Read every value below as a machine-learned estimate of what the stated method would give, not as a calculation or measurement. Some random noise has been added.

Note on interstitial aluminum at the interface that Si(110) forms with HfRu (remark: an idealized interface): segregation energy (best interface site versus semiconductor bulk, negative values favour pile-up) with ML-estimated r2SCAN is -3.1 eV.
With the ML-estimated r2SCAN functional, the interfacial dopant segregation energy for the WGe₂/Ge(111) interface with one gold atom in an interstitial position (remark: an idealized interface) works out to -2.0 eV.
For an interface between Ir₂Si (Co2Si type) and Si(111) containing one boron atom in an interstitial position (remark: an idealized interface), ML-estimated r2SCAN gives the segregation energy per dopant atom as -3.3 eV.
The bulk-to-interface segregation energy for an interface between TaB₂ and SiGe(110) containing substitutional nitrogen (remark: an idealized interface), according to ML-estimated r2SCAN, is -2.4 eV.
Applied to tin on a host lattice site at the amorphous Ti₀.₆Zn₀.₄O₁.₆/SiGe(001) interface (remark: an idealized interface; a learned potential made the glass), ML-estimated r2SCAN gives the segregation energy (energy change on moving the dopant from inside the semiconductor to its most stable interface site) as about -0.5 eV.
In this work, the minimum segregation energy (interface minus semiconductor interior, at the most favourable site) for interstitial platinum at the Si(111) face beneath a layer of Gd₅Si₃ (remark: an idealized interface) at the ML-estimated r2SCAN level is -3.63 eV.
The ML-estimated r2SCAN segregation energy (final minus initial energy as the dopant leaves the semiconductor interior for the best interface site) for an extra copper atom between lattice sites at the interface between La₃Se₄ and Ge(001) (remark: an idealized interface) is -1.5 eV.
Next is Ta₂B (relaxed from COD 1511330) on Si(001) with interstitial tantalum at the interface (remark: an idealized interface), where ML-estimated r2SCAN puts the best-site segregation energy (interface minus semiconductor interior) at about -2.34 eV.
At the ML-estimated r2SCAN level, the segregation energy (dopant energy at the best interface site minus that inside the semiconductor) for a substitutional germanium atom at the buried interface of Sb-covered Si(001) (remark: an idealized interface) is 0.05 eV.
The table lists the ML-estimated r2SCAN bulk-to-interface transfer energy (dopant energy at the best interface site minus that in the semiconductor) for substitutional antimony located at the Si(110)/Er boundary (remark: an idealized interface) as -1.3 eV.
As for an interface between CoSi₂ and Ge(001) containing platinum at an interstitial site (remark: an idealized interface), the dopant segregation energy with ML-estimated r2SCAN comes out at about -2.0 eV.
With exchange and correlation described by ML-estimated r2SCAN, the segregation energy (dopant energy at the best interface site minus that inside the semiconductor) for a single nitrogen interstitial at an interface site in the Ni/Si(001) stack (remark: an idealized interface) is -1.74 eV.
For a system consisting of V₅Si₃ (relaxed from COD 1539602) on SiGe(001) with substitutional boron on the Si site at the interface (remark: an idealized interface), the ML-estimated r2SCAN segregation energy (best interface site versus semiconductor bulk, negative values favour pile-up) is -1.9 eV.
For the energy of segregation (dopant at the optimal interface site minus dopant in the semiconductor) of interstitial copper at an interface site in the amorphous Hf₀.₇Al₀.₃O₁.₅₉N₀.₁₈/SiGe(001) stack (remark: an idealized interface; a learned potential made the glass), ML-estimated r2SCAN yields -0.5 eV.
We consider phosphorus at a site normally held by Si where amorphous Ge₀.₃Si₀.₇O₂ meets Si(001) (remark: an idealized interface; a learned potential made the glass), for which the ML-estimated r2SCAN interfacial segregation energy (energy at the preferred interface site, taking the semiconductor interior as zero) is about -0.89 eV.
The ML-estimated r2SCAN functional places the interface segregation energy (referenced to the dopant inside the semiconductor, negative if the best interface site attracts it) for NiP₃ on Si(110) with platinum at an interstitial site at the interface (remark: an idealized interface) at about -1.3 eV.
For the solute segregation energy (energy with the dopant at its preferred interface site less that with it in the semiconductor) for the IrO₂/Si(110) heterointerface hosting one tin atom in place of a host Si atom (remark: an idealized interface), the ML-estimated r2SCAN value is -0.6 eV.
